Calculated results with some random noise added

HfSiO4 (I41/amd), vacancy of O next to a vacancy of O by approximate HSE06 → (3-/4-) level relative to the valence band maximum 6.94 eV
GaN, Ca(Ga)–Ca(Ga) by approximate HSE06 (remark: the host may rearrange around Ca_Ga–Ca_Ga(+1)) → binding energy E_b (Ca(Ga)⁰ + Ca(Ga)¹⁺ ⇌ (Ca(Ga)-Ca(Ga))¹⁺, positive = bound) 0.93 eV
wurtzite AlN (P63mc), Zn on Al's site next to a vacancy of N by approximate HSE06 (remark: at or just beyond a band edge in HSE06) → (2-/3-) level relative to the valence band maximum 5.47 eV
4H-CSi, P(Si)–Fᵢ by approximate HSE06 → binding energy E_b (P(Si)¹⁺ + Fᵢ¹⁻ ⇌ (P(Si)-Fᵢ)⁰, positive = bound) 0.17 eV
zircon-type O₄SiZr, Pᵢ migration, charge state +5 by approximate HSE06 (remark: r2SCAN's barrier changed by -0.30 eV from the smaller supercell to the larger, so it may not be converged in the cell's size; In r2SCAN a form with the displaced host atom further from the guest, or the host further rearranged, lies up to 0.6 eV below the lowest compact form) → migration barrier along [0 0 1] 1.18 eV
GaInO₄Zn (P2/m), Hf(In)–V(Zn), an ordered alloy by approximate HSE06 (remark: the host may rearrange around Hf_In–v_Zn(+2); a lower state of Hf_In–v_Zn(+2) may be missing; the host may rearrange around Hf_In–v_Zn(+1)) → (2+/1+) level relative to the valence band maximum -0.14 eV
GaSb (F-43m), Si migration by the vacancy mechanism, zinc-blende, on Ga's site, paired with a vacancy of Ga, charge -2 by approximate HSE06 → migration barrier in all three dimensions 2.24 eV
monoclinic Ga₂O₃, Hf(Ga)–N(O) by approximate HSE06 → binding energy E_b (Hf(Ga)¹⁺ + N(O)¹⁻ ⇌ (Hf(Ga)-N(O))⁰, positive = bound) 0.2 eV
zinc-blende GaAs (F-43m), Si on As's site next to a vacancy of As by approximate HSE06 (remark: v_As can rearrange into a lower defect) → binding energy E_b (Si(As)¹⁻ + V(As)¹⁺ ⇌ (Si(As)-V(As))⁰, positive = bound) 0.18 eV
rutile SnO2 (P42/mnm), Nb on Sn's site next to a vacancy of O by approximate HSE06 → binding energy E_b (Nb(Sn)¹⁺ + V(O)⁰ ⇌ (Nb(Sn)-V(O))¹⁺, positive = bound) -0.06 eV
Ni, vacancy-mediated Mg diffusion on the Ni sublattice by approximate r2SCAN → migration barrier in all three dimensions 1.55 eV
diamond-cubic Ge (Fd-3m), As on Ge's site next to C on Ge's site by approximate HSE06 → binding energy E_b (As(Ge)¹⁺ + C(Ge)⁰ + 2 e⁻ ⇌ (As(Ge)-C(Ge))¹⁻, positive = bound) 0.1 eV